Surrogate-model predictions

Crystal  Space group  System  Theory  Remark  Result
alpha-Al2O3  -  La occupying one Al site in the first coordination shell of O substituting for Al  ML-predicted HSE06  shallow levels aren't counted  0/-1 charge-state transition energy above the VBM 3.82 eV
monoclinic HfO2  P21/c  La on Hf's site next to interstitial Ni  ML-estimated HSE06  shallow levels aren't counted  (-2/-3) level measured from the valence band maximum 5.62 eV
alpha-quartz SiO2  P3221  single Ga atom replacing Si next to a single Be interstitial  ML-estimated HSE06  shallow levels aren't counted  +1/-1 level relative to the VBM 6.12 eV
diamond cubic Si  Fd-3m  Au on Si's site next to interstitial Cl  ML-estimated HSE06  shallow levels aren't counted  +2/+1 level relative to the VBM 0.01 eV
4H-SiC  P63mc  substitutional Bi on the Si site adjacent to B at a site normally held by Si  surrogate HSE06  shallow levels aren't counted  transition level above valence band (0/-2) 2.8 eV